ML-DFT-r2SCAN gives a (001)-oriented α-sodium alanate surface an ionization energy of 6.74 eV.
ML-DFT-HSE06 gives La3Te5 (P63/mcm) an estimated band-gap energy of 0.00 eV.
ML-r2SCAN+rVV10 gives LaCs5SbH6 (P222) a formation energy per atom of -0.40 eV per atom.
ML-r2SCAN+rVV10 predicts that Ca2MgCuAgTe5 (R-3m) has a formation energy per atom of -0.91 eV per atom.
ML-DFT-r2SCAN gives YGa2/O-terminated diamond(001) an interfacial energy of -4.14 J m⁻².
ML-DFT-HSE06 gives an Al-on-Ba antisite defect (AlBa) in Al2Ba3P4 (C2/c) (remark: further charges may be stable) an E(+1/0) - E_VBM of 1.22 eV.
ML-DFT-r2SCAN predicts that CoNi2Ge4 (C2/m) has an unscreened plasma frequency of 4.54 eV.
ML-DFT-r2SCAN gives Cu8Ga4Sc (I4/mmm) a formation energy per atom of -0.18 eV per atom.
ML-DFT-r2SCAN gives MoReN (P63mc) an estimated band-gap energy of 0.00 eV.
ML-DFT-r2SCAN gives Ga3AlTi4 (I4/mmm) an estimated band-gap energy of 0.00 eV.
ML-DFT-r2SCAN predicts that olivine-type SmNaGeO4 has a compression modulus of 88 GPa.
ML-r2SCAN+rVV10 with HSE06 band edges predicts that P-3m1 SnS2(0001) on Pnnm OsAs2(101) has a hole barrier from SnS2 into OsAs2 of -1.37 eV.